{"compound": "La2GaN3", "space_group": "C2/c, monoclinic", "method": "ML-r²SCAN", "average linear thermal expansion coefficient at 300 K [ppm/°C]": 9.4}
{"compound": "lutetium borate", "space_group": "R-3c, rhombohedral", "method": "ML-r²SCAN, quasi-harmonic to first order", "r²SCAN orientation-averaged coefficient of linear thermal expansion at 300 K [ppm/°C]": 3.1}
{"compound": "CsMg3ZnP3", "space_group": "Pmm2", "method": "ML-r²SCAN, quasi-harmonic to first order", "r²SCAN orientation-averaged coefficient of linear thermal expansion at 300 K [ppm/°C]": 15.5}
{"compound": "La3Sn2Sb4PtAu", "space_group": "Immm, orthorhombic", "method": "ML-r²SCAN, quasi-harmonic to first order", "r²SCAN orientation-averaged coefficient of linear thermal expansion at 300 K [ppm/°C]": 13.9}
{"compound": "ScNbC2", "space_group": "R-3m, rhombohedral", "method": "ML-r²SCAN, quasi-harmonic to first order", "r²SCAN orientation-averaged coefficient of linear thermal expansion at 300 K [ppm/°C]": 6.6}
{"compound": "PrBO3", "space_group": "Pnma", "method": "ML-r²SCAN, quasi-harmonic to first order", "r²SCAN orientation-averaged coefficient of linear thermal expansion at 300 K [ppm/°C]": 11.4}
{"compound": "strontium fluoride", "space_group": "Fm-3m, cubic", "method": "ML-r²SCAN", "average linear thermal expansion coefficient at 300 K [ppm/°C]": 17.8}
{"compound": "V3Fe6Ir16Pd8", "space_group": "C2/m", "method": "ML-r²SCAN", "average linear thermal expansion coefficient at 300 K [ppm/°C]": 8.4}
{"compound": "Mg2Zn2Cu", "space_group": "P-1, triclinic", "method": "ML-r²SCAN", "average linear thermal expansion coefficient at 300 K [ppm/°C]": 19.8}
{"compound": "Pd4Pt2In", "space_group": "C2/m, monoclinic", "method": "ML-r²SCAN, quasi-harmonic to first order", "r²SCAN orientation-averaged coefficient of linear thermal expansion at 300 K [ppm/°C]": 11.6}
{"compound": "InGa3Sb4", "space_group": "Imm2", "method": "ML-r²SCAN+rVV10", "average linear thermal expansion coefficient at 300 K [ppm/°C]": 6.4}
{"compound": "K3Cu2S4", "space_group": "P-3m1", "method": "ML-r²SCAN, quasi-harmonic to first order", "r²SCAN orientation-averaged coefficient of linear thermal expansion at 300 K [ppm/°C]": 25.8}
{"compound": "Ba2PaP3", "space_group": "C2/m, monoclinic", "method": "ML-r²SCAN, quasi-harmonic to first order", "r²SCAN orientation-averaged coefficient of linear thermal expansion at 300 K [ppm/°C]": 10.3}
{"compound": "Sr6Ni6As17", "space_group": "I-43m, cubic", "method": "ML-r²SCAN, quasi-harmonic to first order", "r²SCAN orientation-averaged coefficient of linear thermal expansion at 300 K [ppm/°C]": 12.2}
{"compound": "Zr3C2N", "space_group": "P4/nmm, tetragonal", "method": "ML-r²SCAN", "average linear thermal expansion coefficient at 300 K [ppm/°C]": 6.2}
{"compound": "Ca3PbN", "space_group": "Pm-3m, cubic", "method": "ML-r²SCAN, quasi-harmonic to first order", "r²SCAN orientation-averaged coefficient of linear thermal expansion at 300 K [ppm/°C]": 13.4}